Estimated by a model fitted to DFT

According to ML-HSE, Se on O's site next to Ta on Hf's site in monoclinic HfO2 [P21/c] (remark: shallow levels aren't counted) has a transition level ε(7+/5+) measured from the VBM of 0.54 eV.
At the ML-estimated HSE level, Ti on Ga's site next to interstitial Na in wurtzite GaN [P63mc] shows an E$_{b}$ for E$_{F}$ at midgap (energy cost of separating the pair) of -0.36 eV.
At the ML-r²SCAN level, migration of the boron interstitial in aluminum nitride AlN (q = +1) shows a migration barrier of 1.24 eV.
At the surrogate HSE level, the arsenic–vacancy pair moving on the silicon sublattice in CSi [F$\bar{4}$3m] (3C, q = -2) shows a migration barrier of 3.38 eV.
At the ML-predicted HSE level, the calcium–gallium complex (Ca$_\text{Hf}$–Ga$_\text{Hf}$) in ordered Hf$_{0.5}$Zr$_{0.5}$O$_{2}$ [Pc] (alloy in an ordered configuration) shows an E$_{b}$ for (Ca$_\text{Hf}$–Ga$_\text{Hf}$)[3-] formed from Ca$_\text{Hf}$[2-] + Ga$_\text{Hf}$[-] (energy cost of separating the pair) of -0.13 eV.
At the ML-predicted HSE level, the silver–carbon complex (Ag$_\text{Zr}$–C$_\text{O}$) in monoclinic O$_{2}$Zr [P2$_{1}$/c] shows an E$_{b}$ for (Ag$_\text{Zr}$–C$_\text{O}$)[3-] formed from Ag$_\text{Zr}$[3-] + C$_\text{O}$[0] (energy cost of separating the pair) of 0.9 eV.
At the ML-r²SCAN level, the platinum–vacancy pair moving on the silicon sublattice in Si (q = 0) shows a migration barrier of 1.46 eV.
According to surrogate HSE, the carbon–gallium complex (C$_\text{O}$–Ga$_\text{O}$) in theta-Al$_{2}$O$_{3}$ [C2/m] has an E$_{b}$ for (C$_\text{O}$–Ga$_\text{O}$)[5+] formed from C$_\text{O}$[2+] + Ga$_\text{O}$[3+] (energy cost of separating the pair) of 0.21 eV.
At the surrogate HSE level, the fluorine–oxygen complex (F$_\text{i}$–O$_\text{i}$) in α-quartz O$_{2}$Si shows an E$_{b}$ for (F$_\text{i}$–O$_\text{i}$)[0] formed from F$_\text{i}$[0] + O$_\text{i}$[0] (energy cost of separating the pair) of 1.91 eV.
At the ML-estimated HSE level, the indium–iron complex (In$_\text{B}$–Fe$_\text{i}$) in h-BN (remark: shallow levels aren't counted) shows a transition level ε(+/0) measured from the VBM of 2.84 eV.
According to ML-predicted r²SCAN, Nb migration by the interstitial mechanism in La2O3 [P-3m1] (hexagonal, charge +2) has a migration barrier of 1.74 eV.
According to ML-predicted HSE, the chlorine–silicon complex (Cl$_\text{O}$–Si$_\text{O}$) in bixbyite In$_{2}$O$_{3}$ has an E$_{b}$ for neutral pair from neutral constituents (energy cost of separating the pair) of 0.77 eV.